Machine-learning estimates for known or invented materials:

[ML-r2SCAN] Ca impurity in Ni at T = 600 K: free energy of segregation to grain boundaries = -1.6 eV
[ML-r2SCAN] Te impurity in Cu at T = 650 K: free energy of segregation to grain boundaries = -0.9 eV